Estimates, from a fitted model

For each compound: ML-estimated dielectric constant; ML-estimated band gap [eV]; ML-estimated hardness [GPa]; ML-estimated formation enthalpy per atom [eV/atom]
Ca2Yb0.8Ce0.018Y0.2NbO6.036, 27.6 3.64 8.4 -3.46
Bi0.65Y0.35VO4, 29.6 2.59 5.1 -2.36
Ca3 Cu1 S4, 11.8 2.35 2.72 -1.87
Br15 Ge3 Rb1 Zn1, 5.8 3.21 0.93 -0.93
Ba1.25Mn0.75DyNbCe0.018O6.04, 33.4 2.32 7.8 -3.23
Bi1 K2 Nb7 O20, 67 3.18 6.4 -2.68
Ti4Ni2.25Mg0.75O9.78, 17.7 2.05 10.3 -2.76
Sm2Mg3I12, 8.0 3.47 0.91 -1.41